Machine-learning estimates for possibly hypothetical materials (not simulated directly):

melt-quenched amorphous Ge$_{16}$Hf$_{9}$Se$_{75}$ / ML-r2SCAN with HSE06's shift (remark: a learned potential made the glass; this method failed a lab check) / estimated optical gap E$_{opt}$ from Tauc extrapolation: 1.71 eV
melt-quenched amorphous HfAlO$_{x}$N$_{y}$ (Hf:Al = 79:21, O:N = 60:40) / ML-r2SCAN with HSE06's shift (remark: a learned potential made the glass; this method failed a lab check) / estimated optical gap E$_{opt}$ from Tauc extrapolation: 3.55 eV
melt-quenched amorphous La$_{46}$P$_{5}$Se$_{49}$ / ML-r2SCAN with HSE06's shift (remark: a learned potential made the glass; this method failed a lab check) / estimated optical gap E$_{opt}$ from Tauc extrapolation: 2.51 eV
melt-quenched amorphous SiYAlO$_{x}$N$_{y}$ (Si:Y:Al = 45:29:26, O:N = 82:18) / ML-r2SCAN with HSE06's shift (remark: a learned potential made the glass; this method failed a lab check) / estimated optical gap E$_{opt}$ from Tauc extrapolation: 5.19 eV